Surrogate-model predictions for materials that may not exist

BaNi₂O₄ (space group P2₁/m) by ML-r²SCAN+U and HSE06 -> static permittivity 12.4
Pd₃Zr (space group P4/nmm), (104) surface plane by ML-r2SCAN -> work function 4.55 eV
triphosphorus pentanitride (space group C2/c), Si-for-N substitution (Si_{N}) by ML-DD-RSH-CAM (remark: further charges may be stable) -> transition level above valence band (0/-1) 2.44 eV
Ba₂Mg₂P₂Se (space group R-3m), neutral Se vacancy defect (Vac_{Se}), selenium-rich environment by ML-r2SCAN -> defect formation energy 4.89 eV